Machine-learning estimates, not calculations

Crystal & Symmetry & System & Theory & Pairing energy (Mn_Hf (q = 0) + Co_i (q = +2) → (Mn_Hf-Co_i) (q = +2), > 0 is attractive) [eV] \\
\hline
Hf1 O2 & No. 29 & Co_i-Mn_Hf complex & ML-estimated hybrid DFT (HSE06) & 0.76 \\